{"compound": "Er₂Sc₃S₆", "space_group": "C2/m, No. 12", "method": "ML-DFT-r2SCAN", "formation enthalpy [eV atom⁻¹]": -2.27}
{"compound": "BiSbS₄", "space_group": "P2/m, No. 10", "method": "ML-rev-vdW-DF2", "formation enthalpy [eV atom⁻¹]": -0.21}
{"compound": "P-43m Cu3TaS4(110) on Ia-3 Gd2O3(110)", "method": "ML-r2SCAN+rVV10 with HSE06 band edges", "remark": "4f levels left out", "valence-band edge of the film above that of the substrate [eV]": 1.53}
{"compound": "Ba₃Gd₂B₆Mo₂O₂₁", "space_group": "P1̄, No. 2", "method": "ML-DFT-r2SCAN", "formation enthalpy [eV atom⁻¹]": -2.92}
{"compound": "P63/mmc C(0001) on Pnma CaZrO3(010)", "method": "ML-r2SCAN+rVV10 with HSE06 band edges", "remark": "this method failed a lab check", "n-SBH [eV]": 3.63}
{"compound": "crystalline Hf3AlN4 on amorphous Al2O3", "method": "ML-DFT-r2SCAN", "remark": "a learned potential made the glass; this method failed a lab check", "effective work function (EWF) [eV]": 4.51}
{"compound": "Co3Ga4", "space_group": "R-3m", "method": "ML-DFT-r2SCAN", "bulk elastic modulus [GPa]": 141}
{"compound": "amorphous Ga61Mg39 oxide", "method": "ML-r2SCAN+rVV10", "remark": "a learned potential made the glass", "E [GPa]": 116}